Surrogate-model predictions

crystal, method, remark, work of separation [J/m²]
W5Si3(100) grown on TaAs(001), estimated r²SCAN+rVV10, -, 4.66
fluorite-type NiSi2(111) with a Nb(110) overlayer, estimated r²SCAN+rVV10, "this method has passed no lab check, and failed one on pairs that react", 3.63
Tc(0001) grown on TbAsO4(100), estimated r²SCAN+rVV10, this method failed a lab check: work of separation, 1.18
KHgF3(100) grown on GdNbO4(110), estimated r²SCAN+rVV10, -, 1.63
ScPd3(100) grown on VRh3(111), estimated r²SCAN+rVV10, -, 4.1
Os(0001) on LaPO4(001) (monazite structure), estimated r²SCAN+rVV10, this method failed a lab check: a work of adhesion's change between two substrates, 1.01
Nb(110) grown on Ga2S3(010), estimated r²SCAN+rVV10, this method failed a lab check: work of separation, 2.15
Ni3Sn4(001) grown on tetragonal PbTiO3(210), estimated r²SCAN+rVV10, this method failed a lab check: work of separation, 1.12
Cmcm Pd3S(001) on C2/m Nb6C5(110), estimated r²SCAN+rVV10, -, 3.31
Pd(110) grown on Ba2MgWO6(110), estimated r²SCAN+rVV10, this method failed a lab check: work of separation, 1.37
V(100) grown on Bi2GeTe4(0001), estimated r²SCAN+rVV10, this method failed a lab check: work of separation, 2.35
AuSn4(001) grown on Ru5Si3(010), estimated r²SCAN+rVV10, -, 2.32
ErSb(100) grown on Mo2N(001), estimated r²SCAN+rVV10, -, 2.72
IrO2(100) grown on RuB2(110), estimated r²SCAN+rVV10, -, 3.41
ThN(100) grown on AgCuS(010), estimated r²SCAN+rVV10, this method failed a lab check: work of separation, 1.84
I-4 ZnGa2Te4(100) on F-43m GaSb(100), estimated r²SCAN+rVV10, -, 0.65
Pt3Si(10-1) grown on LiBr(110), estimated r²SCAN+rVV10, this method failed a lab check: work of separation, 0.68
Pt2B(0001) grown on Na3As(0001), estimated r²SCAN+rVV10, this method failed a lab check: work of separation, 1.16
Fd-3m TiW(100) [bcc (100)] on Fm-3m NaF(100), estimated r²SCAN+rVV10, this method failed a lab check: work of separation, 1.28
Ni3Si(110) grown on AgBr(100), estimated r²SCAN+rVV10, this method failed a lab check: work of separation, 1.63
Zn(0001) grown on PdCoO2(01-12), estimated r²SCAN+rVV10, -, 1.52
CuS2(100) grown on CuInO2(11-20), estimated r²SCAN+rVV10, this method failed a lab check: work of separation, 0.73
PdHg(110) grown on hexagonal NbN(10-12), estimated r²SCAN+rVV10, -, 2.9
Pm-3m MgAg(111) on P-3m1 MgBr2(0001), estimated r²SCAN+rVV10, this method failed a lab check: work of separation, 0.21